## Fm-3m Al(111) on C2221 Y3TaO7(110)
ML-r2SCAN+rVV10 with HSE06 band edges results
remark: this method failed a lab check
φBn: 0.69 eV

## cubic NiSi2(110)/tetragonal ThCl4(101)
ML-r2SCAN+rVV10 with HSE06 band edges results
remark: this method failed a lab check
φBn: 1.46 eV

## cubic LaRh2(110)/BiFeSe3(11-20) [R3c]
ML-r2SCAN+rVV10 with HSE06 band edges results
remark: this method failed a lab check
φBn: 0.39 eV

## trigonal PdTe2(0001)/rhombohedral Bi2Te2Se(0001)
ML-r2SCAN+rVV10 with HSE06 band edges results
remark: this method failed a lab check
φBn: -0.47 eV